Surrogate-model predictions

We ran ML-r2SCAN+rVV10 on Fdd2 Ba3P4(010) on I-42d CuPN2(110) and found that its work of separation is 1.3 J/m².